Machine-learning estimates, not calculations

Compound, Symmetry, Case, Functional, Remark, Result
wurtzite GaN, -, Ag_Ga-V_N, surrogate hybrid DFT (HSE06), -, pair binding energy for Ag_Ga′′ + V_N• -> (Ag_Ga–V_N)′ (> 0 is attractive) 2.43 eV
wurtzite ZnO, -, Cd_Zn-Ge_Zn, estimated hybrid DFT (HSE06), -, pair binding energy for Cd_Zn× + Ge_Zn• -> (Cd_Zn–Ge_Zn)• (> 0 is attractive) 0.15 eV
rutile TiO₂, -, In_Ti-V_O, surrogate hybrid DFT (HSE06), -, pair binding energy for In_Ti× + V_O•• -> (In_Ti–V_O)•• (> 0 is attractive) 0.19 eV
wurtzite AlN, -, As_N-Hᵢ, ML-hybrid DFT (HSE06), shallow levels aren't counted, E(+2/+1) - E_VBM 0.51 eV
4H-SiC, P6₃mc, Ge_Si-Y_Si, ML-estimated hybrid DFT (HSE06), shallow levels aren't counted, E(+1/0) - E_VBM 0.17 eV
SiO₂, P3₂21, "diffusion of interstitial Zn, α-quartz, q = +1", surrogate DFT (r2SCAN), -, migration barrier 0.11 eV
β-Si3N4, P63/m, P on Si's site next to interstitial C, ML-hybrid DFT (HSE06), shallow levels aren't counted, E(−1/−3) - E_VBM 4.81 eV
zinc-blende CdTe, F-43m, Fe_Cd-Ga_Cd, ML-estimated hybrid DFT (HSE06), -, pair binding energy for Fe_Cd× + Ga_Cd• -> (Fe_Cd–Ga_Cd)• (> 0 is attractive) 0.09 eV